Surrogate-model predictions

## Ta(110) on Zr-terminated ZrB2(0001)
estimated r2SCAN+rVV10 results
remark: this method has passed no lab check, and failed one on pairs that react
interfacial work of separation: 4.6 J m⁻²

## P-3m1 Ti2O(01-11) on Pnma GeSe(100)
estimated r2SCAN+rVV10 results
remark: this method failed a lab check: work of separation
interfacial work of separation: 1.8 J m⁻²